Learned estimates of DFT results for known or invented materials:

Formula & Symmetry & Functional & Cohesive energy [eV/atom] \\
\hline
BaCa$_2$ZnCu$_4$ & R$\bar{3}$m & ML-r2SCAN meta-GGA & 2.93 \\
Si$_{12}$Te$_7$SeO$_{48}$ & Cm & ML-r2SCAN meta-GGA & 4.97 \\
Cu5Pt6Ag & Cmmm & ML-r2SCAN meta-GGA & 4.83 \\
Ta4Mn & I4/mmm & ML-r2SCAN meta-GGA & 7.07 \\
Li$_2$Ta$_3$Al$_6$Zn$_4$ & P4$_2$/mmc & ML-r2SCAN meta-GGA & 3.80 \\
ZnAu$_2$O$_4$ & I4$_1$/a & ML-r2SCAN meta-GGA & 3.41 \\
GdO & Fm-3m & ML-r²SCAN+rVV10 & 6.60 \\
Mn4Rh3Ni & I4/mmm & ML-r2SCAN meta-GGA & 4.64 \\